Estimates, from a fitted model

By comparison, the ML-estimated rigidity modulus of Ti3GaAsO [P63/mmc] is 77 GPa.